Estimates, from a fitted model

# ML-estimated Youngs modulus [gigapascals]; ML-estimated bulk modulus [GPa]; ML-estimated maximum zone-centre phonon frequency [cm⁻¹]; ML-estimated shear modulus [gigapascals]
copper palladium platinum oxide Cu₃Pd₃PtO₇ 108 150 630 40.5
intermetallic MoMgTa 165 130 330 63
Ti7Ga6 195 120 320 77
intermetallic AlSn 70 56 260 27.9
Rb₂Si₄Te₉ 20.9 15 430 8.3
intermetallic Yb₀.₂Gd₀.₈Ni 69 68 200 25.9
intermetallic Zn₁₂₆Ru₁₃ 128 100 250 46.6
Cr2MoS6 85 47 440 35.8
tantalum titanium carbide Ta₀.₆₂Ti₀.₃₈C [Fm3̄m, cubic] 533 310 690 226
N₀.₈O₀.₂ 7.8 5.4 2300 3.05
Dy2SrFe2O7 192 160 670 75
intermetallic Ta₇Mo₆ 227 230 230 84
MoNbTaTiMnN₅ 398 280 660 160
Sn₂NO 73 45 650 30.2
intermetallic La₂Sn₁₇ 55 51 150 20.2
intermetallic Tm₀.₉Nd₀.₁ 67 45 140 27.2
MnFeSi₀.₉P₀.₁ [P6̄2m, hexagonal] 229 140 440 91
Cs₈Sr₆HoI₃Cl₂₀ 23.1 19 250 9.1
intermetallic La₃CoAu₅ 63 80 170 22.0
titanium aluminum nitride Ti₀.₈Al₀.₂N 456 290 640 187
Yb0.667Er0.667Lu0.1667Sc0.5003Si2O7 [C2/m] 195 160 1100 70
CuPS 99 80 490 38.4
intermetallic Mg₂Zr₃ 90 69 270 35.0
ZrZnSb₂Pt₂ 124 130 220 46.7
B₄MoRu₂ 418 300 750 173
Ba₀.₄₂Pd₄Sb₉.₁₃Ge₂.₈₇ [Im3̄, cubic] 85 79 210 31.1
niobium germanide Nb₃.₇₇Ge₀.₂₃ 113 180 240 41.9
Ta0.4Fe0.6 272 240 350 101
Ti₆GaSiC₄ 314 170 690 134
magnesium vanadium tungsten oxide MgV₀.₇₈W₀.₂₂O₃ 202 160 830 76
Mo4Er2Al3Br3 100 65 390 39.4